Estimates, from a fitted model

Columns: ML-estimated Debye temperature Θ_D [K]; ML-estimated bulk modulus [gigapascals]; ML-estimated volume per atom V₀ [Å³]
Co₂MnSi₀.₉₉Ge₀.₀₁: 516 222 11.1
Cr2Si2Gd: 405 94 16.7
Sr2LiGaSi2: 344 47.8 24
LaPbPd: 198 77 25
HfTaTiVZr: 197 111 19.1
Cu₀.₈₅V₂S₃.₉Se₀.₁: 352 108 16.9
Cu₄Ni₇As₆: 286 134 13.2
Tm₃ZrSb₅: 239 76 25
LaRu2Ga2: 245 117 18.6
Al₂Co: 578 131 13.7
LaIn₂Sn₂: 186 54 28
PrGe₅O₈: 358 75 14.6
Hf₂ZnC: 351 145 15.9
Zr₂Sn₀.₉₁Pd₀.₀₉C: 396 147 17.4
ScPd₂Al: 281 136 15.9
CuRh2Se3.5Te0.5: 194 93 19.4
SrMnFe₂O₅: 450 132 11.8
Fe₁.₆Rh₀.₄: 383 160 12.6
SmNbB₄: 769 215 10.9
AlBSe: 423 77 16.3
Hf2Te [C2/m]: 215 87 23
ZrFe: 391 137 16.3
Pd₅In₀.₉₆Sn₀.₀₄: 271 167 15.4
SrRu₂Sb₂: 238 65 22